Estimated by a model fitted to DFT

Q: What does ML-estimated r²SCAN+rVV10 give for VIr3(100) covered by FeRh(100)?
A: The work of separation is 5.32 J/m².

Task: estimate the ML-estimated r²SCAN+rVV10 result for the Ta2O5(111)/Be(0001) interface (remark: this method failed a lab check: a work of adhesion's change between two substrates).
Answer: work of separation 0.73 J/m²

Task: estimate the ML-estimated r²SCAN+rVV10 result for CsO(010) covered by BaF2(110).
Answer: work of separation 0.46 J/m²

Task: estimate the ML-estimated r²SCAN+rVV10 result for R-3c Ni3C(10-14) on P42/mnm TaO2(110).
Answer: work of separation 2.36 J/m²

Task: estimate the ML-estimated r²SCAN+rVV10 result for Ca(100) covered by MnBi(10-10).
Answer: work of separation 1.66 J/m²

Q: What does ML-estimated r²SCAN+rVV10 give for Cmm2 V2MoO8(010) on I4/mmm Th2N2Te(103)?
A: The work of separation is 1.73 J/m².

Task: estimate the ML-estimated r²SCAN+rVV10 result for Nb(110) on C-ended W2C(110) (ζ-Fe2N structure) (remark: this method has passed no lab check, and failed one on pairs that react).
Answer: work of separation 4.54 J/m²

Q: What does ML-estimated r²SCAN+rVV10 give for MgCl2(0001) covered by PdHg(110) (remark: this method failed a lab check: work of separation)?
A: The work of separation is 0.2 J/m².

Task: estimate the ML-estimated r²SCAN+rVV10 result for PbF2(111) covered by RhSi(111) (remark: this method failed a lab check: work of separation).
Answer: work of separation 0.79 J/m²

Task: estimate the ML-estimated r²SCAN+rVV10 result for Zn2PN3(100) covered by InBi(102) (remark: this method failed a lab check: work of separation).
Answer: work of separation 0.65 J/m²

Task: estimate the ML-estimated r²SCAN+rVV10 result for SnO2(100) covered by TbTe(100) (remark: this method failed a lab check: work of separation).
Answer: work of separation 1.98 J/m²

Task: estimate the ML-estimated r²SCAN+rVV10 result for P6/mmm ScB2(0001) on Pnma TiSi(001).
Answer: work of separation 3.79 J/m²